ML-r²SCAN+rVV10 predicts that monolayer MoSi2N4 on Ga(010) has a unrelaxed work of separation of 0.25 J/m². ML-DD-r²SCANH with spin-orbit coupling gives CdTh(BO3)2 [R-3] a predicted band gap of 7.12 eV. ML-HSE06 + spin-orbit coupling gives a cadmium selenide/gallium arsenide heterostructure (substrate: InP(001)) (remark: this method failed a lab check) a hole barrier from the first layer into the second of -0.84 eV. ML-r²SCAN predicts that tetragonal AuCa₂Ge [P4/mmm, tetragonal] has a plasma frequency of 5.50 eV. ML-r²SCAN gives cubic InZnCuLa [F4̄3m, cubic] a predicted band gap of 0.00 eV. ML-HSE gives ZrAl5 [Cmmm] a predicted band gap of 0.00 eV. ML-r²SCAN with HSE06 band edges predicts that Al on Si's site in Ac4Ta2Si2O13 [P-1] (remark: further charges may be stable) has a transition level above valence band (+1/0) of 0.15 eV. ML-r²SCAN+rVV10 predicts that the monoclinic SnSe₂(201̄) surface [C2/m, monoclinic] has a surface energy of 0.20 J/m2.